Surrogate-model predictions

surrogate r2SCAN+rVV10 run on Pbcn W2C(010) on Pbcn MgNb2O6(010) (remark: this method failed a lab check: work of separation) finished: W_sep = 3.01 J m⁻²
surrogate r2SCAN+rVV10 run on Si3Ge(112) (P-4m2) [diamond structure (110)]/ZrCoBi(110) (F-43m) finished: W_sep = 2.36 J m⁻²
surrogate r2SCAN+rVV10 run on CaO2H2(0001) (P-3m1)/NaBiO3(0001) (R-3) finished: W_sep = 0.59 J m⁻²
surrogate r2SCAN+rVV10 run on Hf5Si3(0001) (P63/mcm)/ZrRh3(100) (Pm-3m) finished: W_sep = 5.45 J m⁻²
surrogate r2SCAN+rVV10 run on ZnV2O6(10-1) (C2/m)/InI(001) (Cmcm) finished: W_sep = 0.4 J m⁻²
surrogate r2SCAN+rVV10 run on ZnSe2(110) (Pa-3)/SrBi2O4(100) (C2/m) finished: W_sep = 0.32 J m⁻²
surrogate r2SCAN+rVV10 run on R-3c LaCuO3(01-12) on Fd-3m NdPt2(100) finished: W_sep = 5.59 J m⁻²
surrogate r2SCAN+rVV10 run on P-3m1 NiTe2(0001) on R-3m Ba3Nb2O8(0001) (remark: this method failed a lab check: work of separation) finished: W_sep = 0.3 J m⁻²